Estimates, from a fitted model

Columns: ML-estimated band gap [eV]; ML-estimated formation enthalpy [eV per atom]; ML-estimated thermal conductivity [W/(m K)]; ML-estimated Debye temperature [K]; ML-estimated melting temperature [kelvins]
TiTl₃S₄ 1.9 -0.77 0.417 138 888
In₀.₅₃Ga₀.₃₇Al₀.₁As₀.₉₅Sb₀.₀₅ 0.9 -0.34 4.32 277 1167
Cd₂CoB₂O₆ 3.2 -1.9 3.06 412 1520
ZnAsS3 2.4 -0.43 1.55 245 834
Na₀.₆₅Cu₀.₃₅In₅S₈ 1.9 -0.77 1.69 251 1210
Na2Hg(GeS3)2 2.7 -0.69 0.87 203 846
BaAl4In6Se16 2.3 -1.0 0.59 203 1247
Cs₂Hg₃Te₄ 1.8 -0.61 0.321 110 900